Surrogate-model predictions

At the surrogate r2SCAN+rVV10 level, Pnma IrSi(011) on R-3m RbErS2(0001) (remark: this method failed a lab check: work of separation) shows a W_sep of 0.34 J/m2.
According to surrogate r2SCAN+rVV10, a hexagonal VP(10-10)/tetragonal Ta2Ni(101) junction has a W_sep of 4.2 J/m2.
According to surrogate r2SCAN+rVV10, a bcc Ta(100)/tetragonal TaP(103) junction has a W_sep of 4.05 J/m2.
According to surrogate r2SCAN+rVV10, the N-terminated TaN(0001) (tungsten carbide type)–Nb(110) interface (remark: this method has passed no lab check, and failed one on pairs that react) has a W_sep of 6.22 J/m2.
At the surrogate r2SCAN+rVV10 level, a rhombohedral GaF3(01-12)/hexagonal WSe2(0001) junction shows a W_sep of 0.24 J/m2.
At the surrogate r2SCAN+rVV10 level, an orthorhombic BiTi8O7(010)/orthorhombic BaZnF4(110) junction (remark: this method failed a lab check: work of separation) shows a W_sep of 0.92 J/m2.
At the surrogate r2SCAN+rVV10 level, P63/mmc Ti(0001) on R-3 CaPdF6(11-20) (remark: this method failed a lab check: work of separation) shows a W_sep of 7.98 J/m2.
According to surrogate r2SCAN+rVV10, F-43m ZnSe(110) on R-3c RhF3(10-14) has a W_sep of 1.54 J/m2.
According to surrogate r2SCAN+rVV10, Pm-3m ScPt3(110) on Pnnm InS(101) (remark: this method failed a lab check: work of separation) has a W_sep of 2.04 J/m2.
At the surrogate r2SCAN+rVV10 level, a cubic Ir(110)/orthorhombic NiSi(001) junction shows a W_sep of 4.76 J/m2.
At the surrogate r2SCAN+rVV10 level, a kesterite Cu2ZnGeTe4(001)/cubic SrTiO3(100) junction shows a W_sep of 0.92 J/m2.
According to surrogate r2SCAN+rVV10, a cubic Yb(111)/rhombohedral RbLuO2(10-14) junction (remark: this method failed a lab check: work of separation) has a W_sep of 0.78 J/m2.
According to surrogate r2SCAN+rVV10, a bcc Li(100)/monoclinic MgWO4(110) junction (remark: this method failed a lab check: work of separation) has a W_sep of 1.66 J/m2.
According to surrogate r2SCAN+rVV10, Pm-3m VRh3(110) on R-3c InF3(10-14) (remark: this method failed a lab check: work of separation) has a W_sep of 2.28 J/m2.
According to surrogate r2SCAN+rVV10, an orthorhombic Pd3S(001)/tetragonal K2HgO2(001) junction (remark: this method failed a lab check: work of separation) has a W_sep of 0.82 J/m2.
At the surrogate r2SCAN+rVV10 level, a tetragonal AlInAs2(100) [zincblende (110)]/antifluorite K2Te(110) junction shows a W_sep of 0.56 J/m2.
At the surrogate r2SCAN+rVV10 level, a rock-salt InTe(111)/triclinic HfZrO4(001) [baddeleyite (001)] junction (remark: this method failed a lab check: work of separation) shows a W_sep of 0.64 J/m2.
At the surrogate r2SCAN+rVV10 level, Cmcm Zr3AlN(001) on Fd-3m LiGa(111) shows a W_sep of 2.01 J/m2.
According to surrogate r2SCAN+rVV10, Cmcm V2B3(010) on R-3m Sb(0001) has a W_sep of 2.05 J/m2.
According to surrogate r2SCAN+rVV10, a tetragonal NbTe4(100)/cubic LaS(100) junction has a W_sep of 1.25 J/m2.
According to surrogate r2SCAN+rVV10, a cubic LaPt2(110)/cubic Mo3Ga(110) junction has a W_sep of 3.93 J/m2.
At the surrogate r2SCAN+rVV10 level, the TiAl-terminated antiperovskite-type Ti3AlN(001)–Nb(110) interface (remark: this method has passed no lab check, and failed one on pairs that react) shows a W_sep of 3.45 J/m2.
According to surrogate r2SCAN+rVV10, an orthorhombic BaAg2(011)/hexagonal Co(10-10) junction has a W_sep of 1.97 J/m2.
According to surrogate r2SCAN+rVV10, P21/c Pd7Se2(001) on Pm-3m ScPt(111) has a W_sep of 3.66 J/m2.
According to surrogate r2SCAN+rVV10, a monoclinic HfTe3(001)/tetragonal Ta2Ni(101) junction has a W_sep of 2.68 J/m2.
At the surrogate r2SCAN+rVV10 level, an orthorhombic HfSi2(010)/rhombohedral LiPb(01-12) junction shows a W_sep of 1.8 J/m2.
At the surrogate r2SCAN+rVV10 level, a hexagonal Co(10-10)/orthorhombic CrB(021) junction shows a W_sep of 5.77 J/m2.
At the surrogate r2SCAN+rVV10 level, Cmcm Nb2B3(010) on Pnma SrZnO2(100) (remark: this method failed a lab check: work of separation) shows a W_sep of 1.92 J/m2.
According to surrogate r2SCAN+rVV10, P6/mmm YCu5(10-10) on P4/mmm PdHg(101) has a W_sep of 2.61 J/m2.
At the surrogate r2SCAN+rVV10 level, Pm-3m YbIn(110) on P63mc AlN(11-20) (remark: this method failed a lab check: work of separation) shows a W_sep of 1.44 J/m2.
At the surrogate r2SCAN+rVV10 level, Pm-3m LaPb3(110) on Immm Nb3B4(001) shows a W_sep of 2.53 J/m2.
According to surrogate r2SCAN+rVV10, Fd-3m ZrMo2(110) on I-42d AgInTe2(110) (remark: this method failed a lab check: work of separation) has a W_sep of 2.38 J/m2.